Estimates for ideal, clean interfaces

[surrogate r²SCAN+rVV10] hexagonal CdSe(0001)B covered by tetragonal CuAl2(110) (remark: this method failed a lab check: work of separation): work of separation = 1.07 J/m²
[surrogate r²SCAN+rVV10] Im-3m V(100) on Pm-3m YPt3(100): work of separation = 6.52 J/m²
[surrogate r²SCAN+rVV10] orthorhombic LaRhO3(001) covered by cubic SrTiO3(110): work of separation = 3.01 J/m²
[surrogate r²SCAN+rVV10] β-Mg2Si(111) covered by hexagonal Ru7B3(0001) (remark: this method failed a lab check: work of separation): work of separation = 3.22 J/m²
[surrogate r²SCAN+rVV10] P63/mmc BN(0001) on F-43m GaSb(111)A: work of separation = 0.29 J/m²
[surrogate r²SCAN+rVV10] Pm-3m PrB6(111) on Pm-3m HoTl(111): work of separation = 1.84 J/m²
[surrogate r²SCAN+rVV10] tetragonal PbTiO3(210) covered by cubic Rb2Se(110): work of separation = 1.07 J/m²
[surrogate r²SCAN+rVV10] rhombohedral RbDyO2(10-11) covered by monoclinic TaAs2(20-1) (remark: this method failed a lab check: work of separation): work of separation = 0.71 J/m²
[surrogate r²SCAN+rVV10] Im-3m Ta(100) on Pm-3m KZnF3(100) (remark: this method failed a lab check: work of separation): work of separation = 2.07 J/m²
[surrogate r²SCAN+rVV10] orthorhombic SrZnO2(100) covered by trigonal Sc2C(0001) (remark: this method failed a lab check: work of separation): work of separation = 2.35 J/m²
[surrogate r²SCAN+rVV10] K(110) on LaGaO3(120) (remark: this method failed a lab check: a work of adhesion's change between two substrates): work of separation = 0.76 J/m²
[surrogate r²SCAN+rVV10] trigonal CdAs2O6(10-11) covered by cubic V3Ge(110) (remark: this method failed a lab check: work of separation): work of separation = 4.33 J/m²